Q: What does ML-r²SCAN give for SrRhMg3 in P4/nmm?
A: The lowest plasmon is 9.8 eV.

Task: estimate the ML-r²SCAN+rVV10 result for FrRb2Ag2Cl7 in I4/mmm.
Answer: wavelength (dip in reflectance) 496 nm